Machine-learning estimates, not calculations

compound & functional & remark & ideal work of separation [J/m²] \\
\hline
rhombohedral SbI3(10-11) on a cubic La2Sn2O7(100) substrate & surrogate r²SCAN+rVV10 & - & 0.64 \\
Ga(010) on MoO2(−101) (tugarinovite structure) & surrogate r²SCAN+rVV10 & this method has passed no lab check, and failed one on pairs that react & 1.23 \\
cubic NiAl(110) on a trigonal Ag2BaS2(10-11) substrate & surrogate r²SCAN+rVV10 & this method failed a lab check: work of separation & 1.02 \\
hexagonal Mo2GaC(0001) on a cubic FeRh(100) substrate & surrogate r²SCAN+rVV10 & - & 4.85 \\
cubic BaNbO3(100) on a cubic ThRh3(111) substrate & surrogate r²SCAN+rVV10 & - & 2.45 \\
cubic NbN(100) on a cubic Cu3Au(111) substrate & surrogate r²SCAN+rVV10 & - & 1.98 \\
P-3m1 PtTe2(0001) on Pm-3m RuAl(111) & surrogate r²SCAN+rVV10 & - & 3.08 \\
cubic SrTe(100) on a trigonal GeO2(10-11) substrate & surrogate r²SCAN+rVV10 & - & 1.09 \\
hexagonal Hf2S(0001) on a tetragonal Zr3Te(110) substrate & surrogate r²SCAN+rVV10 & - & 4.12 \\
P63/mcm Sc5Ge3(10-10) on Pnma CsPbBr3(010) & surrogate r²SCAN+rVV10 & this method failed a lab check: work of separation & 1.39 \\
tetragonal Cu2ZnGeSe4(101) on a tetragonal BaO2(001) substrate & surrogate r²SCAN+rVV10 & - & 0.38 \\
P21/c Pd7Se2(10-1) on Pm-3m CsHgF3(100) & surrogate r²SCAN+rVV10 & this method failed a lab check: work of separation & 1.3 \\
Pm-3m TiRu(110) on P63/mmc V2GaC(10-10) & surrogate r²SCAN+rVV10 & - & 2.9 \\
tetragonal Mo2N(100) on a hexagonal CoSn(10-10) substrate & surrogate r²SCAN+rVV10 & - & 2.84 \\
cubic HoTl(111) on a cubic MgAg(110) substrate & surrogate r²SCAN+rVV10 & - & 1.73 \\
cubic Cu(110) on an orthorhombic BaPdS2(110) substrate & surrogate r²SCAN+rVV10 & this method failed a lab check: work of separation & 1.18 \\
rhombohedral LiPb(01-12) on a tetragonal MoO2(001) substrate & surrogate r²SCAN+rVV10 & - & 1.42 \\
tetragonal Y2BiO2(101) on a cubic CaF2(111) substrate & surrogate r²SCAN+rVV10 & this method failed a lab check: work of separation & 0.87 \\
tetragonal YB4(100) on a cubic Rb2TeCl6(111) substrate & surrogate r²SCAN+rVV10 & this method failed a lab check: work of separation & 1.12 \\
hexagonal Cr2AlC(10-10) on a trigonal Ni2In3(01-11) substrate & surrogate r²SCAN+rVV10 & - & 1.96 \\
Bi(0001)–LaScO3(100) interface & surrogate r²SCAN+rVV10 & this method failed a lab check: a work of adhesion's change between two substrates & 0.44 \\
hexagonal FeSn(10-10) on an orthorhombic Pd2B(010) substrate & surrogate r²SCAN+rVV10 & - & 2.65 \\
hexagonal Cd(10-11) on an orthorhombic SrCaGe(001) substrate & surrogate r²SCAN+rVV10 & this method failed a lab check: work of separation & 1.3 \\
Fddd TiSi2(001) on Fm-3m Co2FeAl(111) & surrogate r²SCAN+rVV10 & - & 4.43 \\
Ga(010)–Li2SiO3(100) interface & surrogate r²SCAN+rVV10 & this method failed a lab check: a work of adhesion's change between two substrates & 0.28 \\
orthorhombic CaTi2O4(010) on a cubic LaNi2(111) substrate & surrogate r²SCAN+rVV10 & - & 2.02 \\
tetragonal MnIr(110) on a monoclinic ZnSiO3(110) substrate & surrogate r²SCAN+rVV10 & this method failed a lab check: work of separation & 1.66 \\
orthorhombic NdScO3(100) on a cubic BP(110) substrate & surrogate r²SCAN+rVV10 & - & 1.65 \\
monoclinic Sr2Ru3O10(100) on a monoclinic MoO2(010) substrate & surrogate r²SCAN+rVV10 & - & 0.57 \\
orthorhombic Ni2Ge(101) on a cubic Cu(111) substrate & surrogate r²SCAN+rVV10 & - & 3.06 \\
cubic AlAs(110) on an orthorhombic Pb3O4(100) substrate & surrogate r²SCAN+rVV10 & - & 1.61 \\
hexagonal FeSn(10-10) on a W(110) [Im-3m] substrate & surrogate r²SCAN+rVV10 & - & 3.2 \\